Estimates, from a fitted model

For each compound: ML-estimated band gap energy [eV]; ML-estimated T_m [K]; ML-estimated Debye temperature [kelvins]
Zn3Ag2Se4: 1.77 1298 216
Pr0.05Ca0.95Mg2Sb2: 1.18 1475 284
Mo0.2W0.8S2: 2.08 1595 272
P1 Si4S4Ru: 2.01 1372 485
LiAlS2: 4.84 1498 420
Ce2ScNbO7: 2.53 2302 444
Ag2GeTeO6: 2.21 1084 294
La3Cu0.95Ag0.05GeSe7: 1.96 1451 233
Sr2SmAlS5: 3.29 1629 299
Ba3Nb2Ge2O12: 3.75 1743 378
LiPrP4O12: 7.66 1190 455
Er0.97Ho0.03Ni0.96Sb: 0.17 1786 315
CsBaAsO4: 5.32 1467 256
Cs1.74K0.26SrTa2O7: 3.82 1688 336
Tl2MgSnS4: 1.97 1010 184
CuInTe0.6S1.4: 1.25 1193 240